ML estimates for known or invented materials (not simulated directly):

crystal  space group  system  functional  remark  result
HfGa  P4/nmm  -  ML-r2SCAN  -  small-sphere absorption in water over the 400–700 nm range 13.9 μm²/μm³
amorphous (SrO)0.453(TeO2)0.442(Al2O3)0.105  -  -  ML-r2SCAN+rVV10  a learned potential made the glass  average distance between bonded atoms 2.268 Å
monoclinic W3RbO8  C2/m  -  ML-r2SCAN+U and HSE06  -  electronic contribution to the polarizability 23.4 Å³ per formula unit
monoclinic Pu2Na2O7  C2/m  interstitial Pu (Pu(i)), growth conditions most conducive to defect formation  ML-r2SCAN with HSE06 band edges  further charges may be stable  ΔE_f(q = +2) with the Fermi energy at the VBM -0.11 eV
ScCoPdSn  P4/nmm  -  ML-r2SCAN  -  spontaneous magnetization 0.165 T
triclinic ZnBaAs2O7  P-1  -  ML-r2SCAN  -  vibrational contribution to the free energy at 600 K -58 meV/atom
SiRu3OS4  P2  -  ML-r2SCAN+rVV10  -  abs((N_↑ − N_↓)/(N_↑ + N_↓)) at E_F 2.8 %
F-43m AlP(110) on I4/mmm Sr3Ti2O7(001)  -  -  ML-r2SCAN+rVV10 with HSE06 band edges  -  CBO (film − the substrate) 0.94 eV
Ti3Nb2MoB4  P2/m  -  ML-r2SCAN  -  B/G ratio 1.40
rhombohedral InYTeS  R3m  -  ML-r2SCAN+rVV10  -  vibrational contribution to the free energy at 600 K -222 meV/atom
tetragonal Rh5Ru5Cu12Mn18  P-4m2  -  ML-r2SCAN  -  longitudinal wave velocity 5.27 km s⁻¹
monoclinic Pd3Ca2Se2  C2/m  -  ML-r2SCAN  -  reflectance at 550 nm 37.7 %
monoclinic Mn2Na6O5F3  Cc  -  ML-r2SCAN+U  -  maximum on-site magnetic moment 2.98 μ_B
orthorhombic CaAl2Mo  Cmcm  -  ML-r2SCAN  -  small-sphere absorption in water over the 400–700 nm range 15.4 μm²/μm³
orthorhombic Li2CsSb  Pmmn  -  ML-r2SCAN+rVV10  -  electron effective mass along the c axis 0.33 m₀
orthorhombic Rb2CsBSe3  Pmmn  -  ML-r2SCAN+rVV10  -  volume 34.5 Å³/atom